Approximate values from a learned model

We ran ML-r2SCAN meta-GGA on an In$_{2}$AuMg$_{6}$(30$\bar{3}$1) slab in #189 and found that its E$_{surf}$ is 0.76 J m-2.

We ran ML-HSE06 with spin–orbit coupling on the In$_{0.3125}$Ga$_{0.6875}$As$_{0.25}$Sb$_{0.75}$/In$_{x}$Ga$_{1-x}$As (x = 0.9375) heterojunction on a (110) GaAs substrate (remark: this method failed a lab check) and found that its valence band lineup (In$_{0.3125}$Ga$_{0.6875}$As$_{0.25}$Sb$_{0.75}$ measured from In$_{0.9375}$Ga$_{0.0625}$As) is 0.68 eV.